Formula & Functional & Remark & Static dielectric constant \\
\hline
Si₀.₆₇Y₀.₁₄Al₀.₁₂P₀.₀₇O₁.₉ glass & ML-r2SCAN & a learned potential made the glass & 5.64 \\